| formula | space group | method | mass density [g/cm³] |
|---|---|---|---|
| orthorhombic CdCu3Pt2Pb2O12 | Pmmn, #59 | ML-r2SCAN | 9 |